ML estimates for materials that may not exist

| Formula | Symmetry | Functional | Estimated VBM–CBM gap [eV] |
|---|---|---|---|
| CuNb8Zr2Se16F6 | P1 | ML-vdW-DF3-opt2 | 0.0 |